Predictions of a model fitted to DFT for known or invented materials (not calculations).

We ran ML-r²SCAN+rVV10 on amorphous Si59B41 oxynitride with 20% N (remark: a learned potential made the glass) and found that its density is 2.16 g/cm³.

We ran ML-r²SCAN+rVV10 on amorphous germanium-silicon-tellurium-sulfur (7 at.% Ge, 17 at.% Si, 62 at.% Te and 14 at.% S) (remark: a learned potential made the glass) and found that its density is 4.52 g/cm³.

We ran ML-r²SCAN+rVV10 on amorphous Nb75Bi25 oxide (remark: a learned potential made the glass) and found that its density is 5.35 g/cm³.

We ran ML-r²SCAN+rVV10 on amorphous Ni69Y15Al9Mg7 oxynitride with 20% N (remark: a learned potential made the glass) and found that its density is 5.18 g/cm³.

We ran ML-r²SCAN+rVV10 on amorphous Sn50Zn38Ga12 oxide (remark: a learned potential made the glass) and found that its density is 6.20 g/cm³.

When amorphous germanium-silicon-phosphorus (7 at.% Ge, 73 at.% Si and 20 at.% P) is calculated with ML-r²SCAN+rVV10 (remark: a learned potential made the glass), the density is 3.50 g/cm³.

We ran ML-r²SCAN+rVV10 on amorphous yttrium-silver-silicon-tellurium (54 at.% Y, 21 at.% Ag, 8 at.% Si and 17 at.% Te) (remark: a learned potential made the glass) and found that its density is 5.78 g/cm³.

When amorphous Si87Fe13 oxynitride with 42% N is calculated with ML-r²SCAN+rVV10 (remark: a learned potential made the glass), the density is 2.91 g/cm³.

When amorphous zirconium-nickel-silicon-phosphorus (35 at.% Zr, 10 at.% Ni, 41 at.% Si and 14 at.% P) is calculated with ML-DFT-r2SCAN (remark: a learned potential made the glass), the density is 5.38 g/cm³.

We ran ML-r²SCAN+rVV10 on silver-zinc metallic glass (69 at.% Ag and 31 at.% Zn) (remark: a learned potential made the glass) and found that its density is 8.34 g/cm³.

When a-Hf-Ti-Y-Mg-O (cation ratio Hf:Ti:Y:Mg = 61:24:12:3) is calculated with ML-r²SCAN+rVV10 (remark: a learned potential made the glass), the density is 7.65 g/cm³.

When amorphous Zr67B29W4 is calculated with ML-DFT-r2SCAN (remark: a learned potential made the glass), the density is 6.65 g/cm³.

We ran ML-r²SCAN+rVV10 on amorphous Au36Sn31Si21Ga12 oxide (remark: a learned potential made the glass) and found that its density is 6.32 g/cm³.

We ran ML-r²SCAN+rVV10 on a-In-Al-Pb-O (cation ratio In:Al:Pb = 65:21:14) (remark: a learned potential made the glass) and found that its density is 6.45 g/cm³.

When a-Zn25.4La18.4Y3.3O42.9N10.1 is calculated with ML-r²SCAN+rVV10 (remark: a learned potential made the glass), the density is 5.90 g/cm³.

We ran ML-r²SCAN+rVV10 on amorphous In76Zn12Sn12 oxide (remark: a learned potential made the glass) and found that its density is 6.76 g/cm³.

When a-In-Hf-Si-Ge-O (cation ratio In:Hf:Si:Ge = 66:24:8:2) is calculated with ML-r²SCAN+rVV10 (remark: a learned potential made the glass), the density is 7.13 g/cm³.

When amorphous germanium-tellurium-selenium (32 at.% Ge, 37 at.% Te and 31 at.% Se) is calculated with ML-r²SCAN+rVV10 (remark: a learned potential made the glass), the density is 4.88 g/cm³.

When amorphous Ir26Ti31Zr43 is calculated with ML-DFT-r2SCAN (remark: a learned potential made the glass), the density is 9.16 g/cm³.

When amorphous P13Ge10Zr34Se43 is calculated with ML-r²SCAN+rVV10 (remark: a learned potential made the glass), the density is 5.23 g/cm³.

When a-Al20.6Y10.9Si10.5O37.7N20.3 is calculated with ML-r²SCAN+rVV10 (remark: a learned potential made the glass), the density is 3.68 g/cm³.

When amorphous Te51Ga25In24 oxide is calculated with ML-r²SCAN+rVV10 (remark: a learned potential made the glass), the density is 5.65 g/cm³.

When a-Sn-In-W-O (cation ratio Sn:In:W = 74:17:9) is calculated with ML-r²SCAN+rVV10 (remark: a learned potential made the glass), the density is 6.67 g/cm³.

When amorphous tin-germanium-tellurium (9 at.% Sn, 27 at.% Ge and 64 at.% Te) is calculated with ML-r²SCAN+rVV10 (remark: a learned potential made the glass), the density is 5.60 g/cm³.

We ran ML-r²SCAN+rVV10 on amorphous Al73Ge15Si12 oxide (remark: a learned potential made the glass) and found that its density is 3.36 g/cm³.

When amorphous arsenic-tellurium-sulfur (14 at.% As, 73 at.% Te and 13 at.% S) is calculated with ML-r²SCAN+rVV10 (remark: a learned potential made the glass), the density is 5.29 g/cm³.

We ran ML-r²SCAN+rVV10 on amorphous K78Mo22 oxynitride with 49% N (remark: a learned potential made the glass) and found that its density is 3.48 g/cm³.

When amorphous Nb-doped SrO (5 cation % Nb) is calculated with ML-r²SCAN+rVV10 (remark: a learned potential made the glass), the density is 4.41 g/cm³.

When amorphous Hf50Co43Al7 is calculated with ML-DFT-r2SCAN (remark: a learned potential made the glass), the density is 12.10 g/cm³.

We ran ML-r²SCAN+rVV10 on a-Si-Y-B-O (cation ratio Si:Y:B = 47:27:26) (remark: a learned potential made the glass) and found that its density is 3.13 g/cm³.

When tungsten-cobalt-phosphorus metallic glass (47 at.% W, 24 at.% Co and 29 at.% P) is calculated with ML-DFT-r2SCAN (remark: a learned potential made the glass), the density is 13.37 g/cm³.

We ran ML-r²SCAN+rVV10 on a-Al16.3Si10.7Y10.3B2.4O51.3N9 (remark: a learned potential made the glass) and found that its density is 3.55 g/cm³.